Values estimated by a neural network (not simulated directly)

ML-r2SCAN with HSE06 band edges gives Ge(Eu) in Eu1 O4 Sb1 [#60] (in the growth that favours it most) (remark: further charges may be stable) a formation energy with Fermi level at valence band top (charge +1) of 0.61 eV.

ML-HSE06 hybrid DFT predicts that O on Cl's site in CuGeCl6 [R-3] (remark: further charges may be stable) has a transition level below conduction band (+1/0) of 1.97 eV.